Estimated by a model fitted to DFT

compound	case	functional	binding energy (Fermi level at the conduction band minimum, isolated defects minus complex) [eV]
A-type La2O3	Al_La-Cd_La	surrogate HSE	-0.08